Approximate values: calculated results with some random noise added.

According to approximate DFT-r2SCAN, the trap level Et − Ev (2+/+) for the nitrogen-gallium pair (NO–GaAl) in sapphire (aluminum(III) oxide) equals about -0.5 eV.
Based on approximate DFT-r2SCAN, the migration barrier in all three dimensions for Hf migration by the interstitial mechanism in C (Fd-3m, diamond-cubic, charge 0) is estimated at about 3.41 eV.
In the case of Sn on Zn's site next to Sn on Zn's site in wurtzite ZnO (P63mc) (remark: Sn_Zn–Sn_Zn(+4) may not be converged), the trap level Et − Ev (4+/2+) from approximate DFT-HSE06 is about 1.79 eV.
Approximate r2SCAN+rVV10 | a film of AlP(100) [F4̄3m] on CuSbS₂(001) [Pnma] | work of interfacial separation | 1.79 J/m2
The table lists the approximate DFT-r2SCAN E_f^vac for vacancy-assisted diffusion of substitutional titanium on nickel sites in nickel as about 1.68 eV.
The migration barrier in all three dimensions for Ca migration by the interstitial mechanism in Ge (Fd-3m, diamond-cubic, charge +2), according to approximate DFT-HSE06, is about 1.3 eV.
Modelling S substituting for As at the Al₀.₂₅Ga₀.₇₅As/GaAs(001) heterointerface (areal density 1.56 × 10¹⁴ cm⁻²) with approximate DFT-r2SCAN, one finds that the partition energy in Al₀.₂₅Ga₀.₇₅As relative to GaAs is about 0.02 eV.
The approximate DFT-HSE06 data give the pairing energy for neutral pair from neutral constituents (> 0 is attractive) for the nitrogen-nitrogen pair (NO–NO) in theta-aluminum(III) oxide as about 1.90 eV.
In the case of the strontium-magnesium pair (SrLa–MgAl) in rhombohedral lanthanum aluminium oxide (R3̄c), the pairing energy for neutral pair from neutral constituents (> 0 is attractive) from approximate DFT-HSE06 is 0.28 eV.
If approximate DFT-r2SCAN is used for the nitrogen-magnesium pair (NO–MgAl) in sapphire (aluminum(III) oxide), the resulting acceptor ionization energy (0/-) is about 1.13 eV.
